Compound, Symmetry, Case, Method, Remark, Result
"non-crystalline ZnAlOxNy (Zn:Al = 58:42, O:N = 79:21)", -, -, ML-r2SCAN, a learned potential made the glass, formation energy E_f -2.01 eV per atom
CaAlO₄B, "Ccc2, No. 37", "substitutional magnesium on the aluminum site, at the allowed chemical potentials that minimize its formation energy", ML-r²SCAN with HSE06 band edges, further charges may be stable, formation energy ΔE_f with the Fermi level at the center of the bandgap 1.28 eV
Na3As4La12, R-3, -, ML-HSE06, -, predicted energy band gap 0.00 eV
OsGaInBaO₄, "P31m, No. 157", -, ML-r2SCAN, -, G 40.3 GPa
Mn2Cr2GaB2O10, R-3, -, ML-r²SCAN+U, -, m_e* 6.4 m₀
1L WS₂ channel with an amorphous Hf₀.₉Si₀.₁O₁.₇₁N₀.₁₉ dielectric, -, -, ML-r²SCAN with hybrid band edges, a learned potential made the glass; this method failed a lab check, conduction-edge offset (Hf₀.₉Si₀.₁O₁.₇₁N₀.₁₉ relative to WS₂) 1.83 eV
Nd13WS8Br2N9, Pnma, -, ML-r2SCAN, -, high-frequency dielectric constant ε_∞ 6.54
Al₀.₈₇₅Ga₀.₁₂₅As₀.₉₃₇₅Sb₀.₀₆₂₅–Al₀.₃₁₂₅Ga₀.₆₈₇₅As heterointerface on GaAs(001), -, -, ML-HSE06 with spin–orbit coupling, this method failed a lab check, valence band offset E_v(Al₀.₈₇₅Ga₀.₁₂₅As₀.₉₃₇₅Sb₀.₀₆₂₅) − E_v(Al₀.₃₁₂₅Ga₀.₆₈₇₅As) -0.17 eV
YCdON, "Pca2₁, No. 29", substitutional phosphorus on the nitrogen site, ML-DD-RSH-CAM, further charges may be stable, transition level ε(+1/0) measured from the VBM 1.07 eV
InScNa₂S₄, "R3̄m, No. 166", (0001) facet, ML-r2SCAN, -, surface formation energy 0.57 J m⁻²
Bi₂AgSe₃Br, "P2₁/m, No. 11", missing bromine atom, ML-r²SCAN+rVV10 with HSE06 band edges, further charges may be stable, transition level ε(+1/0) measured from the VBM 1.11 eV
Ag2KRh3F12, P-1, -, ML-r²SCAN+U, -, heat of formation -1.82 eV per atom
Al(111)/corundum-structured In₂O₃(112̄0) stack, -, -, ML-r²SCAN+rVV10, this method failed a lab check, interface separation energy 1.92 J m⁻²
In₂Ag₃Ga, "C2/m, No. 12", -, ML-r2SCAN, -, plasma frequency 6.33 eV
"amorphous SiO2/HfO2 with an oxide layer of 50% Gd and 50% Y, at 3.6×10¹⁴ cations/cm²", -, -, ML-r2SCAN, a learned potential made the glass; this method failed a lab check; the HfO2 is largely crystalline, V_th shift -0.425 V
Ag2MgSiSe2S2, C2, "Ag migration by the vacancy mechanism, charge: 1, path: the easiest", ML-r²SCAN on a learned potential's paths, -, E_m 0.40 eV
InCaO₂, "R3̄m, No. 166", (0001) facet, ML-r2SCAN, -, surface formation energy 0.47 J m⁻²
SrHgO2, R-3m, Hf on Sr's site, "an ML model of the study of a defect (r²SCAN, against HSE06's band edges, with one trapped carrier's self-interaction removed)", further charges may be stable, "defect formation energy (DFE) with E_F at the center of the band gap, under defect-favoring growth conditions 2.87 eV"
"non-crystalline HfAlOxNy (Hf:Al = 63:37, O:N = 78:22)", -, -, ML-r²SCAN+rVV10, a learned potential made the glass, ΔE_f -3.08 eV per atom
Sc₆As₂PSe₃, "C2/m, No. 12", "neutral missing selenium atom, at the Se-rich extreme", ML-r2SCAN, -, E_f 4.36 eV
SnMgCu₂Te₄, "I4̄2m, No. 121", hydrogen interstitial, "an ML model of the study of a defect (r²SCAN+rVV10, against HSE06's band edges)", further charges may be stable, "defect formation energy (DFE) with E_F at the center of the band gap, under defect-favoring growth conditions 1.75 eV"
NbO₂I, "Ama2, No. 40", -, ML-r2SCAN, -, m_e* 0.78 m₀
K5ScO2(CO3), Pmm2, -, ML-r2SCAN, -, effective mass of holes 7.4 m₀
Pd(001)/MgTiO₃(101̄4) stack, -, -, ML-r²SCAN+rVV10 with HSE06 band edges, -, Schottky barrier to the conduction band 1.69 eV